# Machine-learning estimates for materials that may not exist

Within ML-r²SCAN+rVV10 on a learned potential's paths, Se vacancy hopping in ordered ZnTe0.75Se0.5S1.75Ru in No. 1 (ion charge: -2, path: the easiest) is found to have a migration barrier of 2.02 eV.
Interstitial Ni diffusion in CrNi2B4 in No. 71 (path: the easiest) was studied in ML-r²SCAN on a learned potential's paths, where its migration barrier equals 0.87 eV.
Cu vacancy hopping in cupric telluride (CuTe) in No. 216 (ion charge: 2, path: the easiest) was studied in ML-HSE06 on a learned potential's paths, where its migration barrier equals 0.56 eV.
Within ML-HSE06 on a learned potential's paths, Cu vacancy hopping in Cu(AsCl6)Cl in No. 74 (ion charge: 2, path: the easiest) is found to have a migration barrier of 0.98 eV.
Within ML-r²SCAN on a learned potential's paths, K vacancy hopping in KNa2AuO2 in No. 58 (ion charge: 2, path: the easiest) is found to have a migration barrier of 0.60 eV.
Se migration by the interstitial mechanism in Li2Ga2TeSe3 in C2 (path: the easiest) was studied in ML-HSE06 on a learned potential's paths, where its migration barrier equals 0.40 eV.
Interstitial Si diffusion in In2SiO5 in No. 15 (ion charge: 2, path: the easiest) was studied in ML-HSE06 on a learned potential's paths, where its migration barrier equals 1.44 eV.
Ga migration by the vacancy mechanism in Ca4Ga5Sn2C3N6 in P63mc (charge: 3, path: the easiest) was studied in ML-r²SCAN on a learned potential's paths, where its migration barrier equals 1.74 eV.
Pd vacancy hopping in palladium (Pd) in No. 225 (path: the easiest) was studied in ML-r²SCAN on a learned potential's paths, where its migration barrier equals 0.98 eV.
Interstitial S diffusion in C9H14O4S in No. 2 (ion charge: 2, path: the easiest) was studied in ML-HSE06 on a learned potential's paths, where its migration barrier equals 0.69 eV.
Interstitial In diffusion in ordered In0.5Al0.5N in No. 115 (ion charge: 3, path: the easiest) was studied in ML-r²SCAN on a learned potential's paths, where its migration barrier equals 0.95 eV.
Within ML-HSE06 on a learned potential's paths, N vacancy hopping in HfGe2N4 in No. 12 (ion charge: -3, path: the easiest) is found to have a migration barrier of 1.58 eV.
Interstitial Cd diffusion in ordered Mg0.5Cd0.5Se in No. 115 (ion charge: 2, path: the easiest) was studied in ML-HSE06 on a learned potential's paths, where its migration barrier equals 0.55 eV.
Mg vacancy hopping in magnesium titanium trioxide (MgTiO3) in No. 148 (ion charge: 2, path: the easiest) was studied in ML-HSE06 on a learned potential's paths, where its migration barrier equals 1.16 eV.
Within ML-HSE06 on a learned potential's paths, interstitial Cl diffusion in anhydrous magnesium chloride (MgCl2) in No. 136 (ion charge: -1, path: the easiest) is found to have a migration barrier of 0.01 eV.
Within ML-r²SCAN on a learned potential's paths, interstitial Cu diffusion in Cu2IrO4 in No. 4 (ion charge: 2, path: the easiest) is found to have a migration barrier of 0.42 eV.
Interstitial Al diffusion in Y3ThAlB3As8 in No. 6 (ion charge: 3, path: the easiest) was studied in ML-r²SCAN+rVV10 on a learned potential's paths, where its migration barrier equals 0.66 eV.
Within ML-r²SCAN on a learned potential's paths, O migration by the interstitial mechanism in Ca2Cu3O5 in Cmmm (charge: -2, path: the easiest) is found to have a migration barrier of 1.32 eV.
Ca migration by the interstitial mechanism in HgCaTe2 in P-4m2 (charge: 2, path: the easiest) was studied in ML-HSE06 on a learned potential's paths, where its migration barrier equals 0.50 eV.
Cl migration by the vacancy mechanism in Cu2(PO4)Cl in C2/c (charge: -1, path: the easiest) was studied in ML-HSE06 on a learned potential's paths, where its migration barrier equals 0.56 eV.
Within ML-r²SCAN on a learned potential's paths, O migration by the vacancy mechanism in Ca2ThO3 in P63/mmc (path: the easiest) is found to have a migration barrier of 2.23 eV.
Within ML-HSE06 on a learned potential's paths, Cu vacancy hopping in BaCuAlS3 in No. 63 (ion charge: 1, path: the easiest) is found to have a migration barrier of 1.24 eV.
Cu vacancy hopping in CuCd2InS4 in No. 31 (ion charge: 1, path: the easiest) was studied in ML-HSE06 on a learned potential's paths, where its migration barrier equals 1.45 eV.
Interstitial Zn diffusion in MnZn3InSiO4 in No. 74 (ion charge: 2, path: the easiest) was studied in ML-HSE06 on a learned potential's paths, where its migration barrier equals 0.31 eV.